Every entry in this file is a machine-learned estimate of what the listed functional would return, not a calculated or measured result. Some random noise has been added.

At the estimated r2SCAN meta-GGA level, the interface segregation energy (lowest-energy interface site minus semiconductor bulk site) for interstitial aluminum at the Ru (hcp)/Ge(001) interface (remark: an idealized interface) is -2.5 eV.
As for the ScB2/Si(001) interface with a single arsenic atom replacing Si (remark: an idealized interface), the segregation energy (negative when the best interface site is more stable than a site inside the semiconductor) with estimated r2SCAN meta-GGA comes out at about -1.0 eV.
When carbon on the Si sublattice where PtSn (relaxed from COD 1539840) meets Si(111) (remark: an idealized interface) is treated with estimated r2SCAN meta-GGA, the segregation energy is -0.7 eV.
If estimated r2SCAN meta-GGA is used for nitrogen at an interstitial site at the boundary between SiGe(001) and a film of Ti2Pd (remark: an idealized interface), the resulting dopant segregation energy (positive if the dopant prefers the semiconductor interior to every interface site) is about -2.24 eV.
Going by estimated r2SCAN meta-GGA, the interface segregation energy (lowest-energy interface site minus semiconductor bulk site) for substitutional aluminum at the Ge(111) face beneath a layer of TiGe2 (C54) (remark: an idealized interface) should be about -0.6 eV.
